Calculated results with some random noise added

cubic yttrium oxide, Ca-for-Y substitution complexed with a Si-for-Y substitution
functional: approximate HSE06
Eb (Ca_Y′ + Si_Y′ -> (Ca_Y–Si_Y)′′, isolated defects minus complex): -0.11 eV

bixbyite In2O3 [Ia-3], C on O's site next to C on O's site
functional: approximate HSE06
remark: C_O–C_O(+6) may not be converged; the host may rearrange around C_O(+4); a level of C_O–C_O may be missing
Eb (C_O^•• + C_O^•••• -> (C_O–C_O)^••••••, isolated defects minus complex): -0.57 eV

m-zirconia, C-for-O substitution complexed with a Mg-for-Zr substitution
functional: approximate HSE06
Eb (C_O^•• + Mg_Zr′′ -> (C_O–Mg_Zr)^×, isolated defects minus complex): 1.88 eV

zircon-type ZrSiO4, F-for-O substitution complexed with a H interstitial
functional: approximate HSE06
Eb (neutral pair from neutral constituents, isolated defects minus complex): 3.77 eV

ordered Hf0.5Zr0.5O2 [Pc], Ga-for-Hf substitution complexed with a Ti-for-Hf substitution, compositionally ordered alloy
functional: approximate HSE06
ε(2-/-) − Ev: 3.61 eV

rutile titanium dioxide [P4_2/mnm], Mo hopping between interstitial positions, 6+ charge state
functional: approximate r2SCAN
remark: r2SCAN's barrier changed by +0.97 eV from the smaller supercell to the larger, so it may not be converged in the cell's size
migration barrier along [1 -1 0]: 0.96 eV

alpha-alumina [R-3c], La-for-Al substitution complexed with a Zn-for-Al substitution
functional: approximate HSE06
Eb (neutral pair from neutral constituents, isolated defects minus complex): 0.48 eV

rutile germanium dioxide [P4_2/mnm], Mn hopping between interstitial positions, 3+ charge state, unpaired electrons: 4
functional: approximate HSE06
migration barrier along [0 0 1]: 0.84 eV

zinc-blende gallium phosphide, S-for-P substitution complexed with a Zn-for-Ga substitution
functional: approximate HSE06
Eb (S_P^• + Zn_Ga′ -> (S_P–Zn_Ga)^×, isolated defects minus complex): 0.46 eV

hexagonal boron nitride [P6_3/mmc], Cl hopping between interstitial positions, 1- charge state
functional: approximate r2SCAN
ΔEm for migration in the (0 0 1) plane: 0.28 eV

diamond cubic silicon, substitutional Pt complexed with a Na interstitial
functional: approximate HSE06
Ec − ε(0/+): 0.83 eV

tetragonal strontium titanate [I4/mcm], Al hopping between interstitial positions, 3+ charge state
functional: approximate r2SCAN
migration barrier for 3D percolation: 0.43 eV